Surrogate-model predictions

ML-HSE predicts that the Ca–H complex (Ca_In–H_i) in bixbyite indium(III) oxide [#206] has a binding energy (positive if bound) for EF at the CBM of 0.74 eV.
estimated HSE predicts that the Al–N complex (Al_Si–N_i) in diamond cubic silicon [#227] has a binding energy (positive if bound) for EF at the CBM of 0.22 eV.
surrogate HSE predicts that the Ag–S complex (AgHf–SO) in monoclinic hafnia [#14] has a binding energy (positive if bound) for neutral pair from neutral constituents of 4.28 eV.
ML-HSE predicts that the Mo–Se complex (MoBe–SeO) in bromellite (beryllia) has a binding energy (positive if bound) for (Mo_Be-Se_O) (q = -3) from Mo_Be (q = -3) + Se_O (q = 0) of 1.38 eV.
estimated HSE gives the Ga–Zn complex (GaAl–ZnAl) in θ-aluminum oxide a binding energy (positive if bound) for neutral pair from neutral constituents of -0.01 eV.
estimated HSE predicts that the P–Li complex (P_La–Li_i) in rhombohedral perovskite LAO has a binding energy (positive if bound) for (P_La-Li_i) (q = -2) from P_La (q = -3) + Li_i (q = +1) of 1.42 eV.
ML-predicted HSE predicts that the Al–C complex (AlGe–CSi) in zinc-blende Si0.5Ge0.5 (an ordered alloy) has a binding energy (positive if bound) for (Al_Ge-C_Si) (q = -1) from Al_Ge (q = -1) + C_Si (q = 0) of 0.38 eV.
estimated HSE gives the N–Na complex (N_O–Na_i) in cubic scandia a binding energy (positive if bound) for (N_O-Na_i) (q = +1) from N_O (q = 0) + Na_i (q = +1) of 0.12 eV.